Output of a DFT surrogate for materials that may not exist (not simulated directly).

Crystal; Symmetry; Case; Theory; Remark; Result
Ba12Zr9Mo2O36; P-3m1; N_O defect, at the allowed chemical potentials that minimize its formation energy; ML-r2SCAN with HSE06 band edges; further charges may be stable; defect formation energy with E_F halfway between the VBM and CBM 2.31 eV
SiAs4Se8; F-43m; O_Se defect; ML-r2SCAN+rVV10 with HSE06 band edges; further charges may be stable; ε(0/−) − E_v 1.06 eV
FeScSe3(2 0 -1) slab; P2_1/m; from the bulk band edges; ML-r2SCAN; -; ionisation energy 5.85 eV
Zn(0001) on HfGeO4(001) (scheelite structure); -; -; ML-r2SCAN+rVV10; this method failed a lab check; ideal work of separation (W_sep) 0.46 J/m²
C15H10BrNO2; Cc; vacancy-mediated oxygen self-diffusion, ion charge: -2, path: the easiest; ML-r2SCAN+U on a learned potential's paths; -; migration energy ΔE_m 1.16 eV
amorphous B93H7 at 2.588 g/cm³; -; -; ML-r2SCAN+rVV10; a learned potential made the glass; Young modulus 436 GPa
glassy Si–H (72 at.% Si and 28 at.% H, density 2.196 g/cm³); -; -; ML-r2SCAN; a learned potential made the glass; ε_s 13.6
Pd2HfRh2Ag; P4/mmm; -; ML-r2SCAN; -; ρ(300 K) 12.9 μΩ-cm
NiAgCu2; Fm-3m; -; ML-r2SCAN; -; predicted band gap 0.00 eV
H22C18Se2SN2; P-1; -; ML-r2SCAN+rVV10; -; conduction-band effective mass 4.8 m_0
W3Sn4Sb2P2; I-42m; -; ML-r2SCAN; without LO-TO splitting; highest phonon wavenumber at q = 0 (without LO–TO splitting) 368 cm-1
Al2MoO6; P-31m; -; ML-HSE06 with spin-orbit coupling; -; predicted band gap 2.68 eV